Machine-learning estimates for possibly hypothetical materials (not calculations):

## hexagonal NRu3 (#194)
ML-r2SCAN results
largest on-site spin moment (sphere-integrated): 0.31 Bohr magnetons

## orthorhombic SbN2F5 (#71)
ML-r2SCAN results
electron effective mass including polaronic renormalisation: 3.66 mₑ

## Sr5N2S2 (C2/m)
ML-r²SCAN+SOC results
magnitude of the valence-band spin splitting: 0.00 meV

## In2AlH9 (P321)
ML-r2SCAN results
electron Fröhlich coupling constant: 1.39

## monoclinic Hg(BrO3)2 (#4)
ML-r²SCAN+SOC results
k-linear conduction-band spin-splitting coefficient: 0.1638 eV Å

## monoclinic Mg3Be7HgTe11 (#6)
ML-r²SCANh, of the electrons alone, at long wavelengths results
optical refractive index: 2.60

## orthorhombic BaIr2O5 (#63)
ML-r2SCAN results
magnetic moment per atom: 0.001 μB/atom

## monoclinic AgAlSi4O10 (#13)
ML-r2SCAN results
hole Fröhlich parameter αh: 12.7

## La2BiO2(103) (I4/mmm)/PbClF(001) (P4/nmm) stack
ML-r²SCAN+rVV10 results
shortest interfacial contact distance: 2.51 Å

## rhombohedral Cu2NiSn3S8 (#166), for T = 300 K
ML-r2SCAN results
lattice thermal conductivity (kL): 4.4 W/m-K

## cubic ZrRuS (#216), for T = 300 K
ML-r2SCAN results
median phonon group velocity (heat-carrying modes): 3.00 km/s

## monoclinic BaPb7Ti12S32 (#8)
ML-HSE06+D3 results
magnetic moment per atom: 0.000 μB/atom